Estimated by a model fitted to DFT

α-quartz SiO₂, complex formed by a K interstitial and a Na-for-Si substitution (Kᵢ–Na(Si))
functional: surrogate hybrid DFT (HSE06)
remark: shallow levels aren't counted
transition level above valence band (0/-1): 2.7 eV

monoclinic ZrO₂, complex formed by O on the Zr site and a Nb-for-Zr substitution (O(Zr)–Nb(Zr))
functional: surrogate hybrid DFT (HSE06)
binding energy (positive if they attract) (Nb_Zr(+1) + O_Zr(-2) → Nb_Zr–O_Zr(-1)): 0.84 eV

monoclinic HfO₂, complex formed by a Mn interstitial and a H interstitial (Mnᵢ–Hᵢ)
functional: ML-hybrid DFT (HSE06)
binding energy (positive if they attract) (H_i(+1) + Mn_i(+3) → H_i–Mn_i(+4)): -0.42 eV

4H-SiC (space group #186), complex formed by a Pd-for-C substitution and a Br-for-Si substitution (Pd(C)–Br(Si))
functional: estimated hybrid DFT (HSE06)
remark: shallow levels aren't counted
transition level below conduction band (+2/+1): 2.25 eV